Estimated by a model fitted to DFT

We ran ML-predicted HSE06 on the As_N substitutional defect next to one Re atom in place of a host Ga atom in wurtzite GaN (P63mc) (remark: shallow levels aren't counted) and found that its (0/-1) level measured from the valence band maximum is 2.97 eV.
When a nearest-neighbor pair of a Zr_Ca substitution and phosphorus substituting for calcium in fluorite CaF2 is calculated with ML-estimated HSE06, the binding energy when E_F lies at mid-gap is 0.07 eV.
We ran surrogate HSE06 on Ti on the Ga site beside an As atom occupying an O site in β-Ga2O3 and found that its equilibrium binding energy at the conduction band's bottom is -0.02 eV.
We ran ML-r2SCAN on interstitial N atoms, q = +1 in rhombohedral LaAlO3 and found that its long-range migration barrier is 1.66 eV.
When the Ga-on-Ge substitution paired with one O atom in an interstitial position at nearest-neighbour distance in germanium is calculated with ML-HSE06, the binding energy (positive if they attract) (between neutral defects) is 0.12 eV.
We ran ML-HSE06 on the nearest-neighbour pair of Se at a site normally held by O and an extra O atom between lattice sites in polar orthorhombic HfO2 and found that its pair binding energy at total charge -2 is 0.54 eV.
When a nearest-neighbor pair of an extra, interstitial F atom and Sc in place of one Si atom in diamond cubic Si (Fd-3m) is calculated with surrogate HSE06, the fixed-charge binding energy for Sc_Si(-1) + F_i(+1) → Sc_Si–F_i(0) is 1.28 eV.
We ran surrogate HSE06 on N at a site normally held by O immediately neighbouring the Mn_Al substitutional defect in theta-Al2O3 (C2/m) and found that its association energy for Mn_Al(+1) + N_O(+1) → Mn_Al–N_O(+2) is 0.27 eV.
We ran ML-HSE06 on Mg on Y's site next to N on O's site in cubic Y2O3 and found that its pair binding energy (Mg_Y(-1) + N_O(0) → Mg_Y–N_O(-1)) is 0.3 eV.
We ran estimated HSE06 on Mn in interstitial configuration [+1] in Si2N2O (Cmc21) (orthorhombic) and found that its migration enthalpy is 0.34 eV.
We ran ML-estimated HSE06 on Hf on the Al site paired with interstitial Mn in wurtzite AlN and found that its binding energy of the pair in charge state +1 is 0.59 eV.
We ran surrogate HSE06 on the V_Ge defect immediately neighbouring the Nb_Ge substitutional defect in rutile GeO2 and found that its Fermi-level-dependent binding energy at the conduction band's bottom is 2.59 eV.
When a complex of C at a site normally held by O and Y substituting for Si at nearest-neighbour separation in α-quartz SiO2 is calculated with ML-predicted HSE06, the fixed-charge binding energy (q = +3) is 5.22 eV.
We ran ML-HSE06 on Se occupying one O site adjacent to the Hf_In substitutional defect in bixbyite In2O3 (Ia-3) and found that its energy gain upon Hf_In(+1) + Se_O(+6) → Hf_In–Se_O(+7) is -1.7 eV.
When N on O's site next to interstitial Fe in monoclinic ZrO2 is calculated with surrogate HSE06 (remark: shallow levels aren't counted), the transition level above valence band (+2/+1) is 1.99 eV.
When a complex of silicon in place of one gallium atom and titanium at a gallium site in zinc-blende GaAs (F-43m) is calculated with ML-predicted HSE06, the binding energy when E_F lies at mid-gap is 0 eV.
When the Nb_Sr-Cr_i complex in antiferrodistortive SrTiO3 is calculated with surrogate HSE06 (remark: shallow levels aren't counted), the transition level above valence band (+3/+2) is 2.67 eV.
We ran ML-estimated HSE06 on a nearest-neighbor pair of a Li_i interstitial and rhenium on the lanthanum site in hexagonal La2O3 (P-3m1) (remark: shallow levels aren't counted) and found that its transition level above valence band (0/-1) is 4.4 eV.
We ran ML-HSE06 on the Ge vacancy beside Mn at a Ge site in zinc-blende SiGe (F-43m) (an ordered alloy) and found that its binding energy when E_F lies at mid-gap is 0.84 eV.
We ran surrogate HSE06 on F on the Si sublattice with a vacancy on the Si sublattice as its nearest neighbour in 3C-SiC and found that its energy released by the reaction F_Si(0) + v_Si(-1) → F_Si–v_Si(-1) is 2 eV.
When a F interstitial paired with an extra, interstitial Fe atom in Hf0.5Zr0.5O2 in hafnia's polar orthorhombic form, with Hf and Zr in alternate (001) planes is calculated with ML-HSE06, the binding energy associated with F_i(-1) + Fe_i(0) → F_i–Fe_i(-1) is 0.32 eV.
When Lu substituting for Zn next to a S atom occupying an O site in B4 ZnO is calculated with ML-HSE06, the E_B (neutral) is -0.22 eV.
When Y on B's site next to interstitial Be in h-BN (P63/mmc) is calculated with surrogate HSE06 (remark: shallow levels aren't counted), the ε(+1/0) − E_V is 4.04 eV.
When a N_i interstitial beside substitutional scandium on the zinc sublattice in zinc-blende ZnS is calculated with ML-predicted HSE06 (remark: shallow levels aren't counted), the +2/+1 thermodynamic level (from VBM) is 0.21 eV.
We ran ML-estimated r2SCAN on Si on interstitial sites in the +4 charge state in MoS2 (P63/mmc) (bulk 2H) and found that its long-range migration barrier is 1.64 eV.
When the Te_As-N_i complex in CuAu-I ordered InGaAs2 (an ordered alloy) is calculated with ML-estimated HSE06, the binding energy (positive if they attract) (between neutral defects) is 0.64 eV.
We ran ML-estimated HSE06 on Ti substituting for Sc directly beside the Al_Sc substitutional defect in cubic Sc2O3 (remark: shallow levels aren't counted) and found that its location of ε(0/-1) above the valence band edge is 4.92 eV.
When Co atom at an interstitial site carrying total charge 0 in InGaZnO4 (P2/m) (ordered crystalline) is calculated with ML-predicted r2SCAN, the hopping barrier for long-range diffusion is 0.45 eV.
We ran ML-HSE06 on the C_N-Zr_Si complex in β-Si3N4 (remark: shallow levels aren't counted) and found that its thermodynamic charge transition level (+1/0) from the valence band is 1.27 eV.
When Li substituting for Si next to Sn substituting for Si in ZrSiO4 (I41/amd) is calculated with estimated HSE06, the binding energy (attraction positive) for Li_Si(-1) + Sn_Si(0) → Li_Si–Sn_Si(-1) is 0.36 eV.
We ran ML-predicted HSE06 on a Cl_i interstitial beside a Ti atom occupying a Mg site in rock-salt MgO (remark: shallow levels aren't counted) and found that its distance of the 0/-1 level below the conduction band is 1.05 eV.
When the +1 state of Ta_Be bound to a nearest-neighbour Be vacancy in BeO (wurtzite) is calculated with ML-HSE06, the rate-limiting migration barrier is 2.71 eV.